Estimates, from a fitted model

# ML-estimated average volume per atom [Å^3]; ML-estimated bulk modulus B [GPa]; ML-estimated formation enthalpy [eV/atom]
NbS7ClO6 (P-1): 19.47 16 -1.04
YAgGe: 20.4 90 -0.70
NaDyNiW0.9Pd0.1O6: 11.34 150 -2.45
Ba2YC2S6F3 (Pbcn): 21.9 28 -1.96
Al3Co4Te3Se18S: 24.4 31 -0.43
Na3NiO2: 14.78 49 -1.35
Cu3P15F2: 18.10 57 -0.36
AsH6O4F: 9.86 18 -1.15
AgClF4: 15.54 22 -0.92
TeI1.2Cl2.8: 33.9 11 -0.49
K3Na2GeAs3: 28.4 23 -0.55
Ce7Ni2Te2: 28.9 39 -0.76
LiCuP: 13.88 76 -0.48
PdAs (P6_3/mmc): 16.78 120 -0.41
Cu2H11C5OI2N: 12.61 12 -0.16
B5H19P6V2O10: 10.48 24 -1.09
CsCrH8Mn2O8: 10.26 42 -1.50
Sr6Mg2Sb4PdSe20: 27.1 36 -1.08
SrGd2PdO5: 13.67 140 -2.98
Rb2Ag4Pt3N12O24: 14.24 29 -0.35
RbRhO2: 14.78 100 -1.26
Cr2H10C4Br8O3: 16.85 11 -0.65
Ni3W2SO10: 11.23 130 -1.71
Ni2C2: 8.58 220 0.16